Surrogate-model predictions

Task: estimate the ML-estimated HSE06 hybrid DFT result for a Ge–Zn defect pair (Ge_Si–Zn_Si) in 4H-SiC (remark: shallow levels aren't counted).
Answer: (-/0) defect level below the bottom of the conduction band 2.71 eV

Task: estimate the ML-predicted HSE06 hybrid DFT result for a Mn–Na defect pair (Mn_i–Na_i) in theta-Al2O3 (remark: shallow levels aren't counted).
Answer: (3+/4+) defect level below the bottom of the conduction band 5.78 eV